A fitted model's guesses (not calculations)

TbHg(110) on platinum diarsenide (100) | ML-r²SCAN+rVV10 with HSE06 band edges (remark: this method failed a lab check; 4f levels left out) | electron injection barrier 0.27 eV
yttrium dodecaboride (100) on hexagonal silicon nitride (10-10) | ML-r²SCAN+rVV10 with HSE06 band edges (remark: this method failed a lab check) | electron injection barrier 3.42 eV
titanium monosilicide (001) on ruthenium ditelluride (100) | ML-r²SCAN+rVV10 with HSE06 band edges (remark: this method failed a lab check) | electron injection barrier -0.44 eV
Pm-3m MgAg(100) on P63/mmc CuScO2(11-20) | ML-r²SCAN+rVV10 with HSE06 band edges (remark: this method failed a lab check) | electron injection barrier 1.09 eV
copper(110) on dicalcium silicide (011) | ML-r²SCAN+rVV10 with HSE06 band edges (remark: this method failed a lab check) | electron injection barrier 0.40 eV
palladium(100) on molybdenum trioxide (100) | ML-r²SCAN+rVV10 with HSE06 band edges (remark: this method failed a lab check) | electron injection barrier 0.27 eV
hafnium(10-10) on tetragonal germanium dioxide (100) | ML-r²SCAN+rVV10 with HSE06 band edges (remark: this method failed a lab check) | electron injection barrier -0.23 eV
C2/c Cu6Sn5(100) on P63/mmc Sc2O2S(0001) | ML-r²SCAN+rVV10 with HSE06 band edges (remark: this method failed a lab check) | electron injection barrier 1.03 eV
ruthenium(0001) on Ba2ZnO3(001) | ML-r²SCAN+rVV10 with HSE06 band edges (remark: this method failed a lab check) | electron injection barrier 1.80 eV
copper(111) on calcium molybdate (001) | ML-r²SCAN+rVV10 with HSE06 band edges (remark: this method failed a lab check) | electron injection barrier 0.53 eV
iron(110) on cubic zirconia(111) | ML-r²SCAN+rVV10 with HSE06 band edges (remark: this method failed a lab check) | electron injection barrier 1.29 eV
molybdenum phosphide (10-11) on silicon carbide (110) [F-43m], fit 2 | ML-r²SCAN+rVV10 with HSE06 band edges (remark: this method failed a lab check) | electron injection barrier 0.58 eV